ML-r²SCAN predicts that K3BaCu7Se6 in C2/m has a slope of E_g versus pressure of 8 meV/GPa.
ML-r2SCAN+rVV10 predicts that Ba2GaSb3RhAu3S14 in P1 has a slope of E_g versus pressure of -106 meV/GPa.
ML-r²SCAN predicts that ordered BaHf0.5Ti1.5Zn2O7 in Pc has a slope of E_g versus pressure of 2 meV/GPa.
ML-r²SCAN gives pearl ash (K2CO3) in P21/m a slope of E_g versus pressure of 171 meV/GPa.
ML-r²SCAN predicts that Ag2MgGeO4 in I-4 has a slope of E_g versus pressure of -3 meV/GPa.
ML-r2SCAN+U predicts that MgCrSeF5 in P-1 has a slope of E_g versus pressure of 11 meV/GPa.
ML-r²SCAN gives YAgSe2 in P3m1 a slope of E_g versus pressure of -26 meV/GPa.
ML-r²SCAN predicts that BaGdMgNbO6 in F-43m has a slope of E_g versus pressure of 13 meV/GPa.
ML-r2SCAN+rVV10 predicts that C7H10S2 in Fdd2 has a slope of E_g versus pressure of -92 meV/GPa.
ML-r²SCAN gives Sr2MgGe2OSe6 in P-421m a slope of E_g versus pressure of 36 meV/GPa.
ML-r²SCAN gives KLi2Be2F7 in P21/c a slope of E_g versus pressure of 142 meV/GPa.
ML-r²SCAN predicts that Li7OsO6 in P1 has a slope of E_g versus pressure of -9 meV/GPa.
ML-r2SCAN+rVV10 gives La2O2Te3I2 in P-3m1 a slope of E_g versus pressure of -92 meV/GPa.
ML-r²SCAN gives K2Te2O7 in Cmce a slope of E_g versus pressure of 61 meV/GPa.
ML-r²SCAN predicts that Sr2LuAsO6 in P21/c has a slope of E_g versus pressure of 64 meV/GPa.
ML-r²SCAN predicts that Sm2Hf2Pb2S9 in Pbcm (remark: 4f levels left out) has a slope of E_g versus pressure of -51 meV/GPa.